Estimated by a model fitted to DFT

Crystal  Theory  Remark  Separation work [J/m^2]
K2Se3 (010) covered by Li (100)  ML-predicted r²SCAN+rVV10  this method failed a lab check: work of separation  2.62
Fm-3m HfB12(100) on Fm-3m Cu(111)  ML-predicted r²SCAN+rVV10  -  3.35